Rough figures, taken from calculations and perturbed at random

4H-SiC, complex of Ti at a site normally held by Si and a single Si atom replacing C at nearest-neighbour separation
functional: approximate HSE06
E_C − ε(+1/0): 2.79 eV

θ-Al2O3 in C2/m, Si_Al substitutional defect and the H interstitial side by side
functional: approximate HSE06
+2/0 thermodynamic level below the CBM: 2.8 eV

w-AlN, S occupying one N site directly beside the C-on-N substitution
functional: approximate HSE06
distance of the +1/0 level below the conduction band: 4.54 eV

anatase TiO2 in I41/amd, complex of Al substituting for Ti and N at an O site
functional: approximate HSE06
+1/-2 transition level relative to the CBM (downward): 1.02 eV